Estimates, from a fitted model

compound | ML-estimated bandgap [eV]
K2V2Ag10S11 | 1.44
K2Nd2Ge3O10 | 4.58
YSrCuSe3 | 2.10
Gd0.99Ho0.01F3 | 8.46
Rb4PbI6 (R-3c) | 3.23
CuGa0.2In0.8Se2 | 1.10
LiSbSiS4 | 2.47
Zn0.99Hg0.01Al2Se4 | 3.30
KTbGeSe4 | 2.19
K0.94Tl0.06AsF6 (R-3) | 7.03
CeTl2Ge2S7 | 2.11
AgAs0.8Bi0.2PbSe3 | 1.09
MgH24Se0.6S11.4Br2 (P21/c) | 4.08
Mg6TiO8 | 4.45
AlZn2Cd10InO15 | 2.61
Hg5MoO6 | 2.06